{"compound": "Zr4N", "space_group": "P-3m1, #164", "method": "ML-DFT (r2SCAN)", "phonon-limited resistivity at 300 K [μΩ cm]": 74}
{"compound": "GaBaN", "space_group": "P4/nmm, #129", "method": "ML-DFT (r2SCAN)", "phonon-limited resistivity at 300 K [μΩ cm]": 44.2}
{"compound": "In3S2", "space_group": "R32, #155", "method": "ML-DFT (r2SCAN)", "phonon-limited resistivity at 300 K [μΩ cm]": 58}
{"compound": "Ga12Ru", "space_group": "Im-3m, #229", "method": "ML-DFT (r2SCAN)", "phonon-limited resistivity at 300 K [μΩ cm]": 34.6}